# Estimates from a network trained on simulations for known or invented materials (not first-principles results)

| crystal | space group | functional | cohesive energy of the solid [eV/atom] |
|---|---|---|---|
| Pu2O5 | No. 15 | ML-r²SCAN | 6.1 |
| HfMgNbIn4 | No. 216 | ML-r²SCAN | 3.5 |
| Ra2ScPaO6 | No. 225 | ML-r²SCAN | 6.7 |
| SrZr(AsO4)2 | No. 12 | ML-r²SCAN | 5.4 |